Approximate values: calculated results with some random noise added.

At the approximate r²SCAN level, the binding energy E_b (positive means attraction) for (Sn_Si–Co_i)^1+ from Sn_Si^0 + Co_i^1+ for substitutional tin neighboring a cobalt interstitial defect in Si is about 0.3 eV.
Evaluating the binding energy E_b (positive means attraction) for Fermi energy at the conduction band edge for silicon replacing indium neighboring a hydrogen interstitial defect in bixbyite In2O3 with approximate HSE gives about 0.2 eV.
The binding energy E_b (positive means attraction) for (Ag_Zn–H_i)^2- from Ag_Zn^1- + H_i^1- obtained with approximate r²SCAN for Ag on Zn's site next to interstitial H in zinc-blende ZnS (F-43m) is about -0.3 eV.
Modelling tin replacing hafnium neighboring strontium replacing hafnium in monoclinic HfO2 (P2_1/c) with approximate HSE, one finds that the binding energy E_b (positive means attraction) for Fermi energy at mid-gap is about -0.50 eV.
The approximate PBE0 binding energy E_b (positive means attraction) for (Ca_Zr–Ca_Zr)^1- from Ca_Zr^1- + Ca_Zr^0 for calcium replacing zirconium neighboring calcium replacing zirconium in baddeleyite (ZrO2) (remark: the host may rearrange around Ca_Zr–Ca_Zr(-1); the host may rearrange around Ca_Zr(0)) is about 0.86 eV.
With exchange and correlation described by approximate PBE0, the binding energy E_b (positive means attraction) for (Hf_Ga–S_O)^5+ from Hf_Ga^1+ + S_O^4+ for Hf on Ga's site next to S on O's site in β-Ga2O3 (C2/m) (remark: Hf_Ga–S_O(+5) may not be converged; the host may rearrange around Hf_Ga–S_O(+5); S_O(+4) may not be converged; the host may rearrange around S_O(+4)) is -1.59 eV.
In approximate HSE, the binding energy E_b (positive means attraction) for Fermi energy at the valence band edge associated with silicon replacing arsenic neighboring silicon replacing arsenic in cubic BAs (F-43m) is 0.1 eV.
Note that the approximate r²SCAN binding energy E_b (positive means attraction) for (C_Al–O_i)^3- from C_Al^1- + O_i^2- for carbon replacing aluminum neighboring interstitial oxygen in α-Al2O3 is about 2.25 eV.
The approximate PBE0 prediction for the binding energy E_b (positive means attraction) for (Ge_Al–N_i)^1+ from Ge_Al^1+ + N_i^0 of germanium replacing aluminum neighboring interstitial nitrogen in AlN is about 0.0 eV.
[approximate HSE] The binding energy E_b (positive means attraction) for Fermi energy at the conduction band edge for Cl on Te's site next to Ga on Cd's site in zinc-blende CdTe (F-43m) is 0.67 eV.
The approximate r²SCAN value of the binding energy E_b (positive means attraction) for (F_O–Vac_O)^3+ from F_O^1+ + Vac_O^2+ for fluorine replacing oxygen neighboring an oxygen vacancy defect in antiferrodistortive SrTiO3 (remark: sensitive to the host's soft mode; the perfect host can distort, which the reference lacks) is -0.4 eV.
At the approximate HSE level, the binding energy E_b (positive means attraction) for Fermi energy at the conduction band edge for carbon replacing gallium neighboring iron replacing gallium in GaN is about 0.64 eV.
